Machine-learning estimates, not calculations

We ran surrogate r2SCAN+rVV10 on a film of Ni(001) on Ta2B(101) (remark: this method has passed no lab check, and failed one on pairs that react) and found that its reversible work per unit area to separate the interface into two free surfaces is 4.96 J/m².
When the Fm-3m YB12(100)/Fm-3m CaO(100) interface is calculated with surrogate r2SCAN+rVV10 (remark: this method failed a lab check: work of separation), the work per unit area to separate the interface into two free surfaces is 0.95 J/m².
We ran surrogate r2SCAN+rVV10 on P4/mmm TiAl(001) on P-3m1 SrMg2As2(10-11) (remark: this method failed a lab check: work of separation) and found that its work per unit area to separate the interface into two free surfaces is 1.58 J/m².
We ran surrogate r2SCAN+rVV10 on a film of Sr(001) on SrO(001) (remark: this method failed a lab check: a work of adhesion's change between two substrates) and found that its reversible work per unit area to separate the interface into two free surfaces is 0.56 J/m².
We ran surrogate r2SCAN+rVV10 on the Fm-3m Al(110)/I41/a CaWO4(101) interface (remark: this method failed a lab check: work of separation) and found that its work per unit area to separate the interface into two free surfaces is 0.64 J/m².
We ran surrogate r2SCAN+rVV10 on the Pnma GeSe(001)/Fd-3m La2Zr2O7(110) interface and found that its work per unit area to separate the interface into two free surfaces is 0.6 J/m².
When the P6/mmm LaCu2(10-11)/R-3m CdCN2(01-12) interface is calculated with surrogate r2SCAN+rVV10 (remark: this method failed a lab check: work of separation), the work per unit area to separate the interface into two free surfaces is 1.42 J/m².
We ran surrogate r2SCAN+rVV10 on the Fm-3m K2SnCl6(110)/Fm-3m Mg2Sn(110) interface and found that its work per unit area to separate the interface into two free surfaces is 1.12 J/m².
We ran surrogate r2SCAN+rVV10 on Pm-3m Ti3AlC(100) on Fmmm Rb2P3(111) (remark: this method failed a lab check: work of separation) and found that its work per unit area to separate the interface into two free surfaces is 1.56 J/m².
We ran surrogate r2SCAN+rVV10 on the Pm-3m AuZn(110)/R-3m As(0001) interface and found that its work per unit area to separate the interface into two free surfaces is 0.82 J/m².
When the I4/mmm Hf3Te2(001)/Pnma SrRuO3(100) interface is calculated with surrogate r2SCAN+rVV10, the work per unit area to separate the interface into two free surfaces is 0.48 J/m².
We ran surrogate r2SCAN+rVV10 on the Pm-3m PdCu3(100)/Cmc21 Ca3Ti2O7(110) interface (remark: this method failed a lab check: work of separation) and found that its work per unit area to separate the interface into two free surfaces is 1.06 J/m².
When the Cmcm NbB(001)/Fm-3m CoSi2(111) interface is calculated with surrogate r2SCAN+rVV10, the work per unit area to separate the interface into two free surfaces is 3.44 J/m².
When P21/m Nb2Se3(10-1) on Cmcm NaAlF4(010) is calculated with surrogate r2SCAN+rVV10 (remark: this method failed a lab check: work of separation), the work per unit area to separate the interface into two free surfaces is 0.26 J/m².
When a film of Cu(111) on NiSi(210) is calculated with surrogate r2SCAN+rVV10 (remark: this method has passed no lab check, and failed one on pairs that react), the reversible work per unit area to separate the interface into two free surfaces is 3.12 J/m².
We ran surrogate r2SCAN+rVV10 on F-43m BeTe(111)B on C2/m BiSe2(10-1) and found that its work per unit area to separate the interface into two free surfaces is 0.73 J/m².
We ran surrogate r2SCAN+rVV10 on R-3m PdCoO2(01-12) on Pnma Cr3C2(101) and found that its work per unit area to separate the interface into two free surfaces is 3.27 J/m².
When R-3m Ti5Al2C3(0001) on Fm-3m NaCl(100) is calculated with surrogate r2SCAN+rVV10 (remark: this method failed a lab check: work of separation), the work per unit area to separate the interface into two free surfaces is 0.59 J/m².
When the P63/mmc PdTe(10-10)/P4/nmm NdOCl(001) interface is calculated with surrogate r2SCAN+rVV10 (remark: this method failed a lab check: work of separation), the work per unit area to separate the interface into two free surfaces is 0.22 J/m².
When the Pnma NiGe(001)/Pm-3m TmMg(110) interface is calculated with surrogate r2SCAN+rVV10, the work per unit area to separate the interface into two free surfaces is 2.99 J/m².
We ran surrogate r2SCAN+rVV10 on P63/mmc Ru(10-10) on I-42d ZnGeP2(100) (remark: this method failed a lab check: work of separation) and found that its work per unit area to separate the interface into two free surfaces is 3.03 J/m².
When the Pm-3n Nb3Te(100)/Pm-3m TiIr3(110) interface is calculated with surrogate r2SCAN+rVV10, the work per unit area to separate the interface into two free surfaces is 5.4 J/m².
We ran surrogate r2SCAN+rVV10 on Rh(001) on TiSi2(010) (C49 structure) (remark: this method has passed no lab check, and failed one on pairs that react) and found that its reversible work per unit area to separate the interface into two free surfaces is 5.4 J/m².
We ran surrogate r2SCAN+rVV10 on Fd-3m LaRu2(100) on Fm-3m PtSn2(111) and found that its work per unit area to separate the interface into two free surfaces is 2.41 J/m².
When the P6/mmm TaB2(0001)/Pm-3m ScPt(110) interface is calculated with surrogate r2SCAN+rVV10, the work per unit area to separate the interface into two free surfaces is 3.86 J/m².
When the P21/c MoO2(100)/P6/mmm YSi2(10-11) interface is calculated with surrogate r2SCAN+rVV10, the work per unit area to separate the interface into two free surfaces is 1.52 J/m².
When P-6m2 TaN(10-10) on P4/nmm SrHBr(001) is calculated with surrogate r2SCAN+rVV10 (remark: this method failed a lab check: work of separation), the work per unit area to separate the interface into two free surfaces is 0.31 J/m².
When a film of Ba(110) on Ta2O5(100) is calculated with surrogate r2SCAN+rVV10 (remark: this method failed a lab check: a work of adhesion's change between two substrates), the reversible work per unit area to separate the interface into two free surfaces is 1.27 J/m².
We ran surrogate r2SCAN+rVV10 on the Im-3m Cr(110)/P42/mnm Ti2N(210) interface and found that its work per unit area to separate the interface into two free surfaces is 3.62 J/m².
We ran surrogate r2SCAN+rVV10 on the P4/mmm Ba2Nb5O9(001)/F-43m GaP(110) interface (remark: this method failed a lab check: work of separation) and found that its work per unit area to separate the interface into two free surfaces is 0.92 J/m².
When the I4/mcm Zr2Si(211)/P63/mmc Sm(0001) interface is calculated with surrogate r2SCAN+rVV10, the work per unit area to separate the interface into two free surfaces is 2.55 J/m².
When the I4/mmm Bi2O2Se(101)/P-6m2 GaSe(0001) interface is calculated with surrogate r2SCAN+rVV10, the work per unit area to separate the interface into two free surfaces is 0.29 J/m².